Crystal  Symmetry  Method  Remark  Result
R-3m CuCrO2(1-102) on Pm-3m SrTiO3(100), fit 3  -  ML-r2SCAN+rVV10 with HSE06 band edges  -  band offset VBM(CuCrO2) − VBM(SrTiO3) 1.74 eV
amorphous Si0.59Y0.29Ti0.12Ox  -  ML-r²SCAN  a learned potential made the glass  form. energy -3.20 eV/atom
VRuGa  P-3m1  ML-r²SCAN  -  estimated band gap 0.00 eV
triclinic GaTlOS  P1, no. 1  ML-r²SCAN  -  effective mass of electrons 0.53 m_e